Crystal & Space group & System & Method & Remark & Result \\
\hline
Sr3ScSn8 & R3m & - & ML-DFT-r2SCAN & - & absorption cross section per unit volume of a small sphere in water from 700 to 1350 nm 3.56 μm²/μm³ \\
cubic ordered Sr$_{0.5}$Ca$_{0.5}$Pt$_2$ & F-43m, No. 216 & - & ML-DFT-r2SCAN & - & elastic stiffness C11 202 GPa \\
monoclinic SrCa$_5$O$_6$ & C2/m, No. 12 & La-for-Sr substitution (La$_{Sr}$), at the defect's most favorable μ limit & ML-r2SCAN with HSE06 band edges & further charges may be stable & E$_{form}$ at the VBM (q = +1) -4.04 eV \\
orthorhombic La$_2$Ru$_3$Ti$_5$ & Ibam, No. 72 & - & ML-DFT-r2SCAN & - & ħω_p (max) 2.17 eV \\